Rough figures, taken from calculations and perturbed at random

approximate HSE06 predicts that Lu at a Hf site next to N substituting for O in monoclinic HfO2 (remark: the host may rearrange around Lu_Hf–N_O(+5); Lu_Hf–N_O(+5) may not be converged; the host may rearrange around Lu_Hf–N_O(+4)) has a transition level for +5/+4 relative to the VBM of 0.4 eV.